{"formula": "monoclinic La₂ScInO₆(100) surface", "sg": "P2₁/c, no. 14", "xc": "ML-r2SCAN meta-GGA", "surface energy [J/m2]": 1.25}
{"formula": "triclinic Ti₉Ir₇N₂", "sg": "P1, no. 1", "xc": "ML-r2SCAN meta-GGA", "shear modulus [GPa]": 96}
{"formula": "tetragonal CaNi₅Si₃", "sg": "P4̄, no. 81", "xc": "ML-r2SCAN+rVV10", "predicted band gap [eV]": 0.00}
{"formula": "trigonal CsNaNpF₆(101̄0) surface", "sg": "P3̄1c, no. 163", "case": "from the bulk band edges", "xc": "ML-HSE06 hybrid DFT", "ionization energy [eV]": 6.27}
{"formula": "GaSbTeSe2", "sg": "R3m", "xc": "ML-r2SCAN meta-GGA", "bulk modulus [GPa]": 21.9}
{"formula": "RhGa/CdZnTe₂ (001) Schottky contact", "xc": "ML-r2SCAN with HSE06 band edges", "remark": "this method failed a lab check", "electron barrier [eV]": 0.72}
{"formula": "orthorhombic TaBiO₄", "sg": "Imma, no. 74", "xc": "ML-HSE06 hybrid DFT", "electronic permittivity": 5.38}
{"formula": "LiBe2AlS4", "sg": "Pmn21", "case": "N on S's site", "xc": "ML-r2SCAN with HSE06 band edges", "remark": "further charges may be stable", "transition level above valence band (0/-1) [eV]": 0.95}
{"formula": "glassy zinc indium tin oxide (Zn₀.₄₄In₀.₃₃Sn₀.₂₃O₁.₃₉₅)", "xc": "ML-r2SCAN+rVV10", "remark": "a learned potential made the glass", "formation energy [eV/atom]": -1.69}
{"formula": "trigonal Ni₂In₃ (101̄0)/cubic GaP (111)A, lattice match 2", "xc": "ML-r2SCAN+rVV10 with HSE06 band edges", "remark": "this method failed a lab check", "electron barrier [eV]": 1.32}
{"formula": "monoclinic BeCl₂·4H₂O", "sg": "P2₁/c, no. 14", "case": "neutral Cl vacancy, chlorine chemical potential at its upper limit", "xc": "ML-r2SCAN meta-GGA", "formation energy [eV]": 3.94}
{"formula": "P63/mmc Pt2B(10-10) on Ia-3 In2O3(110)", "xc": "ML-r2SCAN+rVV10 with HSE06 band edges", "remark": "this method failed a lab check", "electron barrier [eV]": -0.03}